Mn2S3 in P-3m1 by ML-r²SCAN -> plasma energy ħω_p 2.5 eV
Rb4Ac10U7S34 in R-3m by ML-r2SCAN+rVV10 -> plasma energy ħω_p 0.3 eV
Au3Cu7Ga4Pt3Rh in C2/m by ML-r²SCAN -> plasma energy ħω_p 5.4 eV
HfMg4Y5 in P4/mmm by ML-r²SCAN -> plasma energy ħω_p 2.7 eV
La2TiBe2 in P4/mbm by ML-r²SCAN -> plasma energy ħω_p 2.5 eV
AuHfNi4 in P-62m by ML-r²SCAN -> plasma energy ħω_p 3.2 eV
CoMgNb in C2/m by ML-r²SCAN -> plasma energy ħω_p 2.7 eV
S4TlY8 in P6/mmm by ML-r²SCAN -> plasma energy ħω_p 2.0 eV
MgSnY in P3m1 by ML-r²SCAN -> plasma energy ħω_p 3.4 eV
Ag2Ba3Zn9 in Immm by ML-r²SCAN -> plasma energy ħω_p 3.6 eV
Nb3Si8Tc in I4/mmm by ML-r²SCAN -> plasma energy ħω_p 3.5 eV
ScTa5Fe6 in Cmmm by ML-r²SCAN -> plasma energy ħω_p 3.9 eV
LaCoCuP2 in I-4m2 by ML-r²SCAN -> plasma energy ħω_p 3.4 eV
Ga2Ge2Mg7Nb3Ru3 in P-3m1 by ML-r²SCAN -> plasma energy ħω_p 3.0 eV
Y2AlGa2Sn2Rh in P31m by ML-r²SCAN -> plasma energy ħω_p 3.3 eV
Mn3Pt5 in Cmmm by ML-r²SCAN -> plasma energy ħω_p 4.1 eV
AlCY in R-3m by ML-r2SCAN+rVV10 -> plasma energy ħω_p 2.5 eV
Au2NiPd2 in C2/m by ML-r2SCAN, from the Fermi surface -> mean free-carrier plasma frequency ω_pl 5.0 eV
C4Hf2VY in Cmcm by ML-r²SCAN -> plasma energy ħω_p 2.6 eV
SbSc3Se2 in P-3m1 by ML-r²SCAN -> plasma energy ħω_p 3.9 eV
CaNi14Y3 in Immm by ML-r²SCAN -> plasma energy ħω_p 3.0 eV
Ga2Y3Zn3 in Cmcm by ML-r²SCAN -> plasma energy ħω_p 2.7 eV
BiSc4N3 in P-3m1 by ML-r²SCAN -> plasma energy ħω_p (r2SCAN) 4.2 eV
Al7BaFe2Ge4 in P4/mmm by ML-r²SCAN -> plasma energy ħω_p 2.3 eV
AuBaGa2In in P3m1 by ML-r²SCAN -> plasma energy ħω_p 4.8 eV
Pt4IrSbTe2 in P2/m by ML-r2SCAN+rVV10 -> plasma energy ħω_p 4.6 eV
Bi2CaPb2 in Cmcm by ML-r²SCAN -> plasma energy ħω_p 4.6 eV
Zr2Pt9Cu in P4/mmm by ML-r²SCAN -> plasma energy ħω_p 4.0 eV
Hf6Mg3Pd2CN3 in Pmm2 by ML-r²SCAN -> plasma energy ħω_p 3.3 eV
C3Hf4S2V in P-3m1 by ML-r²SCAN -> plasma energy ħω_p 2.7 eV
Mg3PtSc4 in R-3m by ML-r²SCAN -> plasma energy ħω_p 3.1 eV
Ge2Mn3SiV3 in I-4m2 by ML-r²SCAN -> plasma energy ħω_p 2.5 eV